Learned estimates of DFT results (not simulated directly):

At the ML-r²SCAN level, the (101) surface plane of tetragonal Co5SiB2 in #140 shows a vacuum work function of 4.7 eV. At the ML model of the study of adsorption in HSE06 (starting from r2SCAN's structures) level, the (111) surface plane of cubic Ta3Te in #223 shows a HSE06 adsorption energy of O of -2.6 eV. According to ML-r²SCAN, Mo solute in Rh at 800 K has a ΔG_seg (bulk → GB) of -0.2 eV. At the ML-r²SCAN level, V12Ge3Si in Pmmm (remark: without LO-TO splitting) shows a highest Γ-point phonon frequency of 351 cm^-1. At the ML-r²SCAN level, the (20-21) surface plane of hexagonal ordered Hf0.75Zr2.25SiC2 in #194 shows a *CO adsorption energy ΔE from r2SCAN of -2.4 eV. At the ML model of the study of a defect (r2SCAN, against HSE06's band edges) level, a B atom occupying a Si lattice site in tetragonal ordered Mg0.5Zn0.5SiAs2 in #82 (remark: further charges may be stable) shows a defect formation energy at mid-gap under the most favorable growth conditions of 1.1 eV. According to ML-r2SCAN with HSE06 band edges, a Nb atom occupying a Ti lattice site in monoclinic titanium pyroarsenate in #15 (remark: further charges may be stable) has a (0/1-) CTL above the VBM of 4.1 eV. According to ML-r2SCAN+rVV10 with HSE06 band edges, PdAs2 (111) on rhombohedral CuAlO2 (01-12) (remark: this method failed a lab check) has a Schottky barrier to the conduction band of 1.6 eV. At the ML-r²SCAN level, ZnO (000-1) contacted by AuAl2 shows an interface energy per unit area of -2.2 J m⁻². According to ML-r2SCAN with HSE06 band edges, interstitial H in YVO4 in Cmcm (remark: further charges may be stable) has a (1+/0) CTL above the VBM of 3.5 eV. At the ML-r²SCAN level, rhombohedral Ba3P2Se6 in #167 shows a predicted bandgap energy of 2.3 eV. At the ML-r2SCAN+rVV10 with HSE06 band edges level, monolayer SnSe2 on Cu(110) (remark: this method failed a lab check) shows a Schottky barrier to the conduction band of 0.2 eV. According to ML-r2SCAN+rVV10 with HSE06 band edges, K2SnCl6 (100) deposited on BaF2 (111) has a valence-band edge of K2SnCl6 above that of BaF2 of 1.9 eV. According to ML-HSE, Mg3ZnSb4 in P21 has a predicted bandgap energy of 0.9 eV. At the ML-r²SCAN level, tetragonal Cs2Sr3SnTe5 in #136 shows a clamped-ion permittivity ε∞ computed with the r2SCAN functional of 5.7. At the ML-r²SCAN level, orthorhombic ZrBi in #63 (remark: without LO-TO splitting) shows a highest Γ-point phonon frequency of 189 cm^-1. At the ML-r²SCAN level, the (011) surface plane of orthorhombic La2Ga5B4 in #74 shows a surface formation energy of 1.1 J m⁻². At the ML-r²SCAN level, rhombohedral ordered Cs0.5Rb0.5NiAu in #166 shows a bulk modulus B0 of 31 GPa. At the ML-r2SCAN+rVV10 with HSE06 band edges level, an Ir (111) contact to single-layer ZrSe2 (remark: this method failed a lab check) shows a Schottky barrier to the conduction band of 0.5 eV. According to ML-r2SCAN+rVV10, Si0.55Mg0.45O1.23N0.22 glass (remark: a learned potential made the glass) has an elastic modulus of 112 GPa. At the ML-r²SCAN level, the (100) surface of LaBa2In2 in P21/m shows a surface formation energy of 0.5 J m⁻². At the ML-DD-RSH-CAM level, a Se monovacancy in tetragonal SrAgSeF in #129 (remark: further charges may be stable) shows a (0/1-) CTL above the VBM of 3.0 eV. According to ML-r²SCAN, LaHfZnO4 in R3m has a heat of formation of -3.0 eV per atom. At the ML-r²SCAN level, trigonal cesium tetrafluoroberyllate in #165 shows a hole effective mass mp* of 16 m_0. At the ML-r2SCAN+U level, monoclinic Mn3Zr5O16 in #8 shows an average electron effective mass of 6 m_0. According to ML-r²SCAN, triclinic Sc2(Hf2O4)(HPO3)2·4H2O in #2 has an average electron effective mass of 8 m_0. At the ML-r2SCAN+rVV10 with HSE06 band edges level, NaRhO2 (0001) deposited on Li3TaO4 (001) shows a valence-band edge of NaRhO2 above that of Li3TaO4 of 3.5 eV. At the ML-r2SCAN+rVV10 level, amorphous Al56Zr39Ba5 oxynitride with 10% N (remark: a learned potential made the glass) shows an elastic modulus of 136 GPa. At the ML-r²SCAN level, a neutral O monovacancy in monoclinic Bi2Ge2O7 in #14 (O-rich) shows an E_f of 2.8 eV. According to ML-r2SCAN with HSE06 band edges, a Zn-on-Te antisite defect in tetragonal ordered Mg0.25Zn0.75Te in #121 (remark: further charges may be stable) has a (0/1-) CTL above the VBM of 1.7 eV. At the ML-HSE level, monoclinic Ac3NbS7 in #4 shows an electronic contribution to the dielectric constant of 6.8. At the ML-r²SCAN level, tetragonal Y3Ag2 in #139 shows a bulk modulus B0 of 61 GPa.